formula  symmetry  system  theory  remark  (0/−1) defect level above the top of the valence band [eV]
AgInGeTe4  #82  nitrogen-on-germanium substitution (NGe)  ML-r2SCAN+rVV10 with HSE06 band edges  further charges may be stable  0.54
magnesium monosulfide  #186  lithium-on-magnesium substitution (LiMg)  ML-HSE06  further charges may be stable  0.89
AlTe2  I4122  N on Te's site  ML-HSE06  further charges may be stable  0.06
Mg2HfPt  F-43m  Nb on Pt's site  ML-HSE06  further charges may be stable  0.25
CuHgPu2O8  #6  nickel-on-copper substitution (NiCu)  ML-DD-RSH-CAM  further charges may be stable  2.97
InBS3  Cmc21  Cr on In's site  ML-r2SCAN+rVV10 with HSE06 band edges  further charges may be stable  1.91
palladous nitrate  #14  calcium-on-oxygen substitution (CaO)  ML-r2SCAN+rVV10 with HSE06 band edges  further charges may be stable  2.33
BaZn(CO3)F2  P63/m  Sb on O's site  ML-DD-RSH-CAM  further charges may be stable  5.88